K4CeY3Se8 (R-3m) by ML-r2SCAN+rVV10 shifted to the HSE06 gap → direct absorption onset at α = 1 μm⁻¹ 3.45 eV
CaAl₄Ga₂ (Cmmm) by ML-r²SCAN → ε2 at 1.25 eV excluding the intraband (Drude) term 37.6